Estimates, from a fitted model

For each compound: ML-estimated band gap [eV]; ML-estimated enthalpy of formation from the elements [eV/atom]
VGeTe3, 0.29 -0.34
Zn0.39TeCd0.61, 1.8 -0.53
CuBi(SiS3)2, 1.5 -0.59
BaCa2V2O8, 3.6 -3.07
MgMoO3, 1.2 -2.43
SrMg2As1.97P0.03, 1.7 -1.08
Rb2CdF4, 6.6 -2.75
HfTaN3, 1.7 -1.47
RbDyP2H4O9 [P2_1/c, #14], 6.9 -2.31
Zn0.22Hg0.78Te, 0.15 -0.23
As0.57P0.43, 0.18 -0.02
Mg2Ge0.09Si0.91, 0.8 -0.24
Ca2TmSbO6, 4.2 -3.07
ScTa2N0.97Cl0.03O5, 2.7 -2.98
Sr0.04Ca0.96Zn2WN4, 2.7 -0.65
Ba5Bi4Te4S7, 0.9 -1.30